Sc₄MgZn₃ [R3̄m]
functional: ML-DFT (r2SCAN)
lowest plasma frequency: 3.44 eV

Hf₂MgZn₁₆ [R3m]
functional: ML-DFT (r2SCAN)
lowest plasma frequency: 3.85 eV

BaZnCuGa₅ [Imm2]
functional: ML-DFT (r2SCAN)
lowest plasma frequency: 4.18 eV

Sr2Ni4Sb5 [Cmmm]
functional: ML-DFT (r2SCAN)
lowest plasma frequency: 2.67 eV

ZrAgH [P4/nmm]
functional: ML-DFT (r2SCAN)
lowest plasma frequency: 3.61 eV

Hf₂Ru₅B₂Sb [P4/mbm]
functional: ML-DFT (r2SCAN)
lowest plasma frequency: 1.83 eV

Sc₄Ta₂P₃C₃ [C2/c]
functional: ML-DFT (r2SCAN)
lowest plasma frequency: 2.30 eV

In2Ni3Zn [P63/mmc]
functional: ML-DFT (r2SCAN)
lowest plasma frequency: 3.91 eV

Ba2RhPtZn6 [R3m]
functional: ML-DFT (r2SCAN)
lowest plasma frequency: 2.81 eV

Sr9Nb2V4Ge9 [P4222]
functional: ML-DFT (r2SCAN)
lowest plasma frequency: 0.46 eV

Sr₂NiCu₃Ga₄ [P4̄m2]
functional: ML-DFT (r2SCAN)
lowest plasma frequency: 3.68 eV

Ti₄PdInAl₂ [R3̄m]
functional: ML-DFT (r2SCAN)
lowest plasma frequency: 2.12 eV

PbHf₂F₁₁ [Ibam]
functional: ML-DFT (r2SCAN)
lowest plasma frequency: 0.29 eV

Rb₃U₃NpS₈ [R3̄m]
functional: ML-r2SCAN+rVV10
lowest plasma frequency: 0.17 eV

VGaNi₆Ge₂Rh₆ [P3̄m1]
functional: ML-DFT (r2SCAN)
lowest plasma frequency: 2.17 eV

CaNi₂B₂ [Fddd]
functional: ML-DFT (r2SCAN)
lowest plasma frequency: 2.67 eV